README: all listed values are machine-learned estimates of what the stated method would give and should not be cited as calculations or measurements. Some random noise has been added.

Entry for the silver (001)/ζ-Fe2N-structured divanadium carbide (110) interface with 1.4e15 atoms/cm² of silicon (remark: not checked against measurements): estimated r²SCAN relaxed interfacial work of separation = 1.45 J/m^2.
Note on a layer of CuAu (101) on a substrate of FeB-structured titanium monosilicide (210) with 4.8e14 fluorine atoms per square centimetre sandwiched between them (remark: not checked against measurements): work of separation with estimated r²SCAN is 0.8 J/m^2.
Applied to the tantalum (110)/indium oxide (110) (bixbyite type) boundary decorated with an amount of sulfur equivalent to 1/3 ML (remark: this method failed a lab check: a work of adhesion's change between two substrates), estimated r²SCAN+rVV10 gives the film-substrate work of separation (including relaxation, with the impurity remaining on the surface where it is more stable) as 1.6 J/m^2.
The estimated r²SCAN prediction for the dopant segregation energy of the As_Si substitutional defect at the SiGe3 (001) face beneath a layer of Dy0.6Hf0.4O1.7 (remark: an idealized interface; a learned potential made the glass) is -0.9 eV.
In estimated r²SCAN, the dopant segregation energy (best interface site relative to the semiconductor interior, negative if the interface is preferred) associated with an extra hafnium atom between lattice sites at an interface site in the pentaniobium trisilicide/germanium (111) stack (remark: an idealized interface) is -2.5 eV.
Here the overall binding energy for a monovacancy with one Sb and two B substituted in its first shell in germanium (Ge) (remark: all defects neutral) is given by estimated HSE06 as 1.9 eV.
Within estimated r²SCAN, the interface segregation energy (lowest-energy interface site minus semiconductor bulk site) for an interstitial tantalum atom located at the germanium (001)/trinickel silicide boundary (remark: an idealized interface) comes to -3.7 eV.
If estimated HSE06 is used for a Pt–Bi defect pair (Pt_Zn–Bi_Zn) in wurtzite ZnO (P63mc), the resulting Eb (neutral defects, positive = bound) is 1.6 eV.
With the estimated r²SCAN+rVV10 functional, the relaxed work of adhesion for the nickel (111)-on-zirconia (001) (tetragonal zirconia type) interface carrying aluminum at 3.9 atoms per nm² (remark: this method failed a lab check: a work of adhesion's change between two substrates) works out to about 1.4 J/m^2.
With exchange and correlation described by estimated r²SCAN, the separation energy per unit area (after relaxation, impurity kept on the side that minimizes the energy) for Mn5Si3-structured pentatitanium trisilicide (10-10) coated with tungsten (110), with chlorine at a dose of 5.3e14 cm^-2 at the boundary (remark: not checked against measurements) is 0.29 J/m^2.
Q: What is the estimated r²SCAN dopant segregation energy (positive if the dopant prefers the semiconductor interior to every interface site) for the dizirconium silicide/silicon (111) interface with the sodium interstitial (remark: an idealized interface)? A: -1.0 eV.
What does estimated r²SCAN give for the segregation energy of the V2B3 (relaxed from COD 1510956)/silicon (001) heterointerface hosting one antimony atom in place of a host Si atom (remark: an idealized interface)? about -1.04 eV.
With exchange and correlation described by estimated r²SCAN, the minimum segregation energy (interface minus semiconductor interior, at the most favourable site) for an interstitial hafnium atom at the plane of contact between hafnium titanate and silicon (001) (remark: an idealized interface; a learned potential made the glass) is -2.5 eV.
With estimated HSE06, the binding energy of the complex (> 0 is attractive) for neutral defects for a pair made of Mo in an interstitial position and Bi at the O position in copper oxide (Cu$_2$O) (No. 224) is 2.1 eV.
We consider the niobium (110)/β-YF3-structured yttrium fluoride (010) stack with 8.4 hydrogen atoms per square nanometre between the layers (remark: not checked against measurements), for which the estimated r²SCAN relaxed adhesion energy (work per area to split the interface, minimized over which surface keeps the impurity) is about 0.3 J/m^2.
Checked the estimated r²SCAN+rVV10 relaxed separation work (lower of the values for leaving the impurity on the film or on the substrate) for S-terminated 211 MAX-structured Ti2SC (0001) coated with tungsten (110), with manganese at a coverage of 3/4 ML at the boundary (remark: this method has passed no lab check, and failed one on pairs that react) and got about 3.45 J/m^2.
The estimated r²SCAN+rVV10 functional places the relaxed film-substrate work of separation for a layer of potassium (110) on a substrate of tantalum nitride (110) (rock salt type) with fluorine at 9.8 atoms per nm² sandwiched between them (remark: this method has passed no lab check, and failed one on pairs that react) at 1.5 J/m^2.
Modelling silver (111) on molybdenum disilicide-structured tungsten disilicide (001) with 2.4e14 atoms/cm² of sulfur where the two meet (remark: this method has passed no lab check, and failed one on pairs that react) with estimated r²SCAN+rVV10, one finds that the relaxed film-substrate work of separation is about 1.8 J/m^2.
